Output of a DFT surrogate for real and hypothetical materials (not simulated directly)

Within ML-r2SCAN, a crystalline Ti3AlN4 electrode on a-ZrO2, interfacial oxygen 7 nm⁻² (remark: a learned potential made the glass; this method failed a lab check) is found to have an effective work function of 5.0 eV.

a largely disordered HfPt electrode on a-HfO2 was studied in ML-r2SCAN (remark: a learned potential made the glass; this method failed a lab check), where its effective work function equals 3.6 eV.

a Sn3Mo electrode on a-HfO2 was studied in ML-r2SCAN (remark: a learned potential made the glass; this method failed a lab check), where its effective work function equals 4.2 eV.

a MoAu electrode on a-SiO2 was studied in ML-r2SCAN (remark: a learned potential made the glass; this method failed a lab check), where its effective work function equals 4.4 eV.

crystalline CuZn on amorphous HfSiO4 with 7 O/nm² between them was studied in ML-r2SCAN (remark: a learned potential made the glass; this method failed a lab check), where its effective work function equals 5.2 eV.

Within ML-r2SCAN, a Co3Hf electrode on a-SiO2 (remark: a learned potential made the glass; this method failed a lab check) is found to have an effective work function of 4.0 eV.

Within ML-r2SCAN, a crystalline Au3Tc electrode on a-Al2O3 (remark: a learned potential made the glass; this method failed a lab check) is found to have an effective work function of 5.0 eV.

Within ML-r2SCAN, a BePd electrode on a-ZrO2, interfacial oxygen 7 nm⁻² (remark: a learned potential made the glass; this method failed a lab check) is found to have an effective work function of 4.4 eV.

Within ML-r2SCAN, crystalline Nb3VC4 on amorphous Al2O3 with 2 O/nm² between them (remark: a learned potential made the glass; this method failed a lab check) is found to have an effective work function of 5.2 eV.

Within ML-r2SCAN, a Ta3In electrode on a-Al2O3 (remark: a learned potential made the glass; this method failed a lab check) is found to have an effective work function of 4.0 eV.

Within ML-r2SCAN, a Cd3Au electrode on a-Al2O3 (remark: a learned potential made the glass; this method failed a lab check) is found to have an effective work function of 4.0 eV.

a crystalline Ti3YC4 electrode on a-Al2O3 was studied in ML-r2SCAN (remark: a learned potential made the glass; this method failed a lab check), where its effective work function equals 3.6 eV.